ML estimates for materials that may not exist (not calculations).

With ML-r2SCAN+rVV10, we obtain for amorphous Te38Bi34Ga28 oxide (remark: a learned potential made the glass) a Young modulus of 48.9 GPa.

Calculations on a neutral Pt vacancy in SrMg2ZrPt in P4/mmm (Pt-rich) with ML-DFT-r2SCAN yield a defect formation enthalpy ΔH_f of 3.63 eV.

With ML-r2SCAN+rVV10 with HSE06 band edges, we obtain for CoSi2 (111)/1L-α-In2Se3 (octahedral In down) (remark: this method failed a lab check) an n-type Schottky barrier height of -0.38 eV.

Calculations on the interface of β-Ga1.75Al0.25O3 with β-Ga2O3 (substrate: β-AlIn0.5Ga0.5O3(010)) with an ML model of a dielectric-dependent hybrid + SOC (remark: this method failed a lab check) yield a valence band lineup (β-Al0.25Ga1.75O3 measured from β-Ga2O3) of 0.03 eV.

With ML-DFT-r2SCAN, we obtain for C1 F1 Na3 O3 in R-3c, #167 an electron band mass of 0.59 m_e.

With ML-r2SCAN+rVV10, we obtain for S3 Se3 Ta3 Te4 V3 in I4/mmm, #139 an estimated VBM–CBM gap of 0.00 eV.

Calculations on Ba2AsO3N in Pnma with ML-DFT-r2SCAN yield an estimated VBM–CBM gap of 3.80 eV.

With ML-DFT-r2SCAN, we obtain for BaHfV2O8 in C2/m (remark: without LO-TO splitting) a highest-frequency Γ mode without LO–TO splitting of 975 cm^-1.

With ML-r2SCAN+rVV10 with HSE06 band edges, we obtain for P4/mmm MnAl(001) on Fm-3m Ba2MgWO6(100) (remark: this method failed a lab check) an n-type Schottky barrier height of 0.62 eV.

With ML-HSE06 + SOC, we obtain for the interface of CdTe0.9375Se0.0625 with Mg0.125Cd0.875Te (substrate: CdTe(001)) (remark: this method failed a lab check) a conduction band lineup (Cd0.875Mg0.125Te measured from CdSe0.0625Te0.9375) of 0.19 eV.

Calculations on CsScSiS4 in P21/m with ML-r2SCAN+rVV10 yield an electron band mass of 1.45 m_e.

With ML-r2SCAN, quasi-harmonic to first order, we obtain for Ga2CrMnSi in R3m a r²SCAN orientation-averaged coefficient of linear thermal expansion at 300 K of 15.6 ppm/°C.

With ML-DFT-HSE06, we obtain for potassium aluminum oxide (K2AlO3) in Cmce, #64 an electronic part of the relative permittivity (ε_el) of 2.47.

With ML-r2SCAN+rVV10 with HSE06 band edges, we obtain for an Au (100) [Fm-3m] contact to NaInSe2 (11-20) [R-3m] (remark: this method failed a lab check) an n-type Schottky barrier height of 0.31 eV.

With ML-DFT-r2SCAN, we obtain for the (110) surface of Mg8Pd2In in C2/m a work function Φ of 3.60 eV.

With ML-r2SCAN+rVV10, we obtain for Cu(001) on Ga2O3(11−20) (corundum structure) (remark: this method failed a lab check) an interfacial cleavage energy of 1.41 J/m^2.

With ML-DFT-r2SCAN, we obtain for zirconium selenide (Zr5Se8) in C2/m, #12 an estimated VBM–CBM gap of 0.00 eV.

With ML-DFT-HSE06, we obtain for potassium rhodium silver hydride (K2RhAgH6) in P-3m1, #164 an estimated VBM–CBM gap of 3.36 eV.

With ML-DFT-HSE06, we obtain for N on O's site in ScTaO4 in Pnc2 (remark: further charges may be stable) an ε(0/+) − E_v of 1.66 eV.

Calculations on sodium erbium hafnium oxide (NaErHfO4) in Pnma, #62 with ML-DFT-HSE06 yield an electronic part of the relative permittivity (ε_el) of 3.51.

With ML-r2SCAN+rVV10, we obtain for melt-quenched amorphous ZnO-SnO2-In2O3 (molar ratio 77.2:21.3:1.5) (remark: a learned potential made the glass) a Young modulus of 104 GPa.

Calculations on a (21-30)-oriented intermetallic Li3In3Sn5 surface in P6_3mc, #186 with ML-DFT-r2SCAN yield a specific surface energy of 0.53 J/m^2.

With ML-DFT-HSE06, we obtain for GaAlSe2Br2 in Pm an electronic part of the relative permittivity (ε_el) of 4.12.

Calculations on a bilayer of HfO2 with ML-r2SCAN+rVV10 (remark: this method failed a lab check) yield a reversible work of separation per unit interface area of 0.425 J/m^2.

With an ML model of a dielectric-dependent hybrid + SOC, we obtain for the interface of β-Al0.75In0.5Ga0.75O3 with β-Ga0.5Al1.5O3 (substrate: β-Al1.25In0.5Ga0.25O3(010)) (remark: this method failed a lab check) a valence band lineup (β-Al0.75In0.5Ga0.75O3 measured from β-Al1.5Ga0.5O3) of 0.18 eV.

Calculations on N replacing O in monoclinic double perovskite Sr2CaMoO6 (optimal growth conditions for forming the defect) with ML-r2SCAN with HSE06 band edges (remark: further charges may be stable) yield a formation energy (E_F = E_g/2) of 2.15 eV.

With ML-DFT-r2SCAN, we obtain for BaZn4P10 in R3m a hole mass of 0.54 m_e.

Calculations on RuRh4Ta5 in P4/mmm with ML-DFT-r2SCAN yield an estimated VBM–CBM gap of 0.00 eV.

Calculations on intermetallic Ba7Eu2 in P-31m, #162 with ML-DFT-r2SCAN yield an estimated VBM–CBM gap of 0.00 eV.

Calculations on Ga6Sn2Ge12Pb2O37 in P1 with ML-r2SCAN+rVV10 yield an estimated VBM–CBM gap of 2.63 eV.

With ML-r2SCAN+rVV10 with HSE06 band edges, we obtain for a LaMg (100) [Pm-3m] contact to BaAu2P4 (001) [Fddd] (remark: this method failed a lab check) an n-type Schottky barrier height of 0.24 eV.

With ML-DFT-r2SCAN, we obtain for Sc3As5O12 in I-43m a bulk modulus B_0 of 92 GPa.